formula, space group, system, functional, remark, result
orthorhombic Ti₃CaO₇, Pnma, -, ML-r²SCAN+U and HSE06, -, ε_∞ 3.5
monoclinic Fe₄Sb₆O₁₂S, Cm, -, ML-HSE06, -, predicted bandgap energy 2.0 eV
amorphous Al₃₁.₇Si₉O₄₆.₈N₁₂.₅, -, -, an ML model of a learned potential, -, ρ 2.9 g/cm³
rhombohedral Ge₂MnMg₃, R3̄m, "V_Mn (q = 0) defect, at the Mn-rich extreme", ML-r2SCAN, -, energy of formation 0.7 eV
rhombohedral MoFeNi₂O₆, R3, -, ML-r²SCAN+U, -, shear modulus μ 74 GPa
rhombohedral BiPrO₃, R3c, -, ML-GW (G₀W₀@r²SCAN), 4f levels left out, predicted bandgap energy 4.8 eV
orthorhombic AlKCs₂I₆, Pnma, (001) facet, ML-r²SCAN+rVV10, -, valence band maximum below the vacuum level 5.7 eV
rhombohedral InBe₂Si₂N₅, R3̄m, "V_N (q = 0) defect, at the N-rich extreme", ML-r2SCAN, -, energy of formation 2.7 eV
Zr3Au4Al2, C2/m, -, ML-r2SCAN, -, plasma energy ħω_p 3.8 eV
monoclinic InCuBi₂O₆, Pc, -, ML-HSE06, -, predicted bandgap energy 1.5 eV
"amorphous germanium-arsenic-selenium (23 at.% Ge, 18 at.% As and 59 at.% Se)", -, -, ML-r2SCAN, a learned potential made the glass, DC dielectric constant 10
β-(InₓGa₁₋ₓ)₂O₃ (x = 0.125)/β-(AlₓIn₁₋ₓ)₂O₃ (x = 0.75) heterojunction on a (010) β-Al₀.₅Ga₁.₅O₃ substrate, -, -, an ML model of a dielectric-dependent hybrid with spin–orbit coupling, this method failed a lab check, barrier height for electrons going from β-In₀.₂₅Ga₁.₇₅O₃ to β-Al₁.₅In₀.₅O₃ 1.1 eV
rhombohedral Ag₂AuRb₂, R3̄m, (0001) facet, ML-RPBE, -, DFT-RPBE adsorption energy E_ads of S -1.1 eV
tetragonal Zn₅PdMg₂, I4/mmm, -, ML-r2SCAN, -, plasma energy ħω_p 7.6 eV
Sr₀.₅Pb₀.₅Hf₀.₅Ti₀.₅O₃/BiYO₃ heterojunction on a (001) NaTaO₃ substrate, -, -, an ML model of a dielectric-dependent hybrid with spin–orbit coupling, this method failed a lab check, barrier height for holes going from Sr₀.₅Pb₀.₅Hf₀.₅Ti₀.₅O₃ to BiYO₃ -0.2 eV
tetragonal Pd₄Cu₅, I4/mmm, -, ML-PBEsol, -, room-temperature resistivity 2.9 μΩ cm